Neural-network predictions (not simulated directly):

(20-1) Mg6Al10Zn9Te30 surface in C2, no. 5; ML-r2SCAN; ionization potential: 5.44 eV
CdS1−xSex (x = 0.75)/AlAs1−xSbx (x = 0.875) interface (substrate: InP(001)); ML-HSE06 with spin–orbit coupling (remark: this method failed a lab check); hole barrier from CdS0.25Se0.75 into AlAs0.125Sb0.875: -1.34 eV
β-Al1.25In0.25Ga0.5O3/β-(AlxGa1−x)2O3 (x = 0.375) interface (substrate: β-Al0.25In0.5Ga1.25O3(−201)); an ML model of a dielectric-dependent hybrid with spin–orbit coupling (remark: this method failed a lab check); electron barrier from β-Al1.25In0.25Ga0.5O3 into β-Al0.75Ga1.25O3: -0.24 eV
a-Ga0.07As0.52Te0.11Se0.3; ML-HSE06 (remark: a learned potential made the glass); predicted bandgap without tail states: 1.75 eV
Sr3CdO4 in Pm-3m, no. 221; ML-HSE06; predicted bandgap energy: 1.76 eV
InAl2As3 in P-4, no. 81; ML-DD-r2SCANH with spin-orbit coupling; predicted bandgap energy: 2.09 eV
(010) TbTiVN4 surface in Pna21, no. 33; ML-r2SCAN (remark: 4f levels left out); ionization potential: 5.52 eV
Mo(110) on ZrSi2(111) (C49 structure); ML-r2SCAN+rVV10 (remark: this method failed a lab check); work of separation: 3.95 J/m^2
Nb4N in P-3m1, no. 164; ML-r2SCAN; predicted bandgap energy: 0.00 eV
iridium(111) contact to single-layer MoSi2N4; ML-r2SCAN+rVV10 with HSE06 band edges (remark: this method failed a lab check); ΦBn: 1.22 eV
BaEuFe3O7 in Cmm2, no. 35; ML-r2SCAN, quasi-harmonic to first order; average linear CTE at 300 K (r2SCAN): 7.3 ppm/°C
Mg4(SO4)3(TeO4) in P-4m2, (112) surface; ML-r2SCAN; surface energy: 0.53 J/m^2
AlZn6Ag3B2Se12 in P-1, no. 2; ML-GW (G0W0 from HSE06); predicted bandgap energy: 2.73 eV
amorphous SiO2–HfO2 dielectric stack incorporating a layer of Ga–Cs–O with cation fractions of 75% Ga and 25% Cs; ML-r2SCAN (remark: a learned potential made the glass; this method failed a lab check; the HfO2 is largely crystalline); Vth change: -0.537 V
Fe5Ga3Si2 in Cmcm; ML-r2SCAN; bare plasma frequency ωpl: 3.00 eV
(201) PdSn2 surface in Pnnm, no. 58; ML-r2SCAN; surface energy: 0.74 J/m^2
CaNiCuSi2 in I-4m2, no. 119; ML-r2SCAN; bare plasma frequency ωpl: 5.58 eV
Rb2BeSi3SnO10 in P2, no. 3; ML-r2SCAN; static dielectric constant ε0: 6.9
Ti3Ru5P4 in Pm, no. 6; ML-r2SCAN; compression modulus: 234 GPa
orthorhombic ZrPtGe(100)/rhombohedral calcium cyanamide (01-12) junction; ML-r2SCAN+rVV10 (remark: this method failed a lab check); work of separation: 1.39 J/m^2
Zr3Cu4Pd4 in Immm; ML-r2SCAN; compression modulus: 159 GPa
TiMo6N2S6 in R-3, no. 148; ML-r2SCAN; compression modulus: 111 GPa
Sc3RuC4 on GaN(000-1); ML-r2SCAN; interfacial energy: 0.17 J/m^2
Mg8SiSn2Ge in P212121; ML-r2SCAN, quasi-harmonic to first order; average linear CTE at 300 K (r2SCAN): 16.4 ppm/°C
Sc3MgTi12 in P4/mmm, no. 123; ML-r2SCAN; bare plasma frequency ωpl: 2.07 eV
cubic V3Sb(110) on top of tetragonal magnesium fluoride (100), coincidence cell 4; ML-r2SCAN+rVV10 with HSE06 band edges (remark: this method failed a lab check); ΦBn: 2.17 eV
W in Pm-3n, no. 223, Cu in dilute solid solution; ML-r2SCAN; enthalpy of dissolution of the solute from its elemental form: 1.23 eV
Nb5In2Ag in I4/mcm; ML-LDA; elastic shear modulus: 55 GPa
ordered Mg0.75Zn0.25Se in P-43m, no. 215, substitutional nickel impurity at the magnesium site (NiMg); ML-r2SCAN with HSE06 band edges (remark: further charges may be stable); charge-state transition level (0/+1) referenced to the VBM: 0.60 eV
PbHfxTi1−xO3 (x = 0.25)/KxNa1−xNbO3 (x = 0.5) interface (substrate: NaTa0.5Sb0.5O3(001)); an ML model of a dielectric-dependent hybrid with spin–orbit coupling (remark: this method failed a lab check); electron barrier from PbHf0.25Ti0.75O3 into K0.5Na0.5NbO3: -0.41 eV
CaCuF4 in I4/mcm, no. 140; ML-PBEsol+U (remark: without LO-TO splitting); highest optical phonon frequency at Γ: 502 1/cm
Cs17Rb3Bi8As2Au10 in C2/c, no. 15, antisite bismuth on the cesium sublattice (BiCs); ML-HSE06 (remark: further charges may be stable); charge-state transition level (-1/0) referenced to the VBM: 1.18 eV